ML estimates for materials that may not exist (not simulated directly).

With ML-r2SCAN, we obtain for AgC3N2H6S (P-1) (at 300 K) a heat capacity weighted anharmonic linewidth percent of frequency of 7.90.

With ML-r2SCAN with HSE06 band edges, we obtain for AlN (10-10) with a LaRu2 overlayer (remark: this method failed a lab check) a hole barrier of 2.84 eV.

With ML-r2SCAN, we obtain for V2Co3Zn (P4/mmm) a hydrostatic bulk modulus of 185 GPa.

With ML-r2SCAN + SOC, we obtain for CuMgF5 (P21/c) a valence spin splitting of 0.00 meV.